{"formula": "Mg3Ta4Nb4Sn3Pd5", "sg": "P-3m1, no. 164", "xc": "ML-DFT-r2SCAN", "remark": "probably metallic, and in good metals electrons carry most of the heat", "theoretical minimum κ_L [W/(m·K)]": 0.78}
{"formula": "ScGaAg2GeS5", "sg": "P-4", "case": "at 300 K", "xc": "ML-r²SCAN+rVV10", "heat-capacity-weighted relative anharmonic linewidth (% of phonon frequency)": 5.8}
{"formula": "Hf5Zr3Rh", "sg": "P4/mmm, no. 123", "xc": "ML-DFT-r2SCAN", "interband imaginary permittivity ε″ at 1.5 eV": 26}
{"formula": "MgI2", "sg": "P1", "xc": "ML-DFT-r2SCAN", "pressure coefficient of the band gap dE_g/dP [meV/GPa]": -87}
{"formula": "SrPtSb2", "sg": "R-3m", "xc": "ML-DFT-r2SCAN", "real part of the dielectric constant at a wavelength of 633 nm": 3}
{"formula": "ordered K0.375Na2.625Zn0.875Cd0.125Cl5", "sg": "P3121, no. 152", "xc": "ML-r²SCAN+rVV10 shifted to the HSE06 gap", "long-wavelength refractive index": 1.6}
{"formula": "ScTe2", "sg": "Amm2", "xc": "ML-r²SCAN+rVV10", "interband imaginary permittivity ε″ at 5 eV": 8.3}
{"formula": "Mg2Ga2Te2Se3", "sg": "P-3m1, no. 164", "xc": "ML-DFT-HSE06", "predicted min. direct gap (incl. SOC) [eV]": 1.7}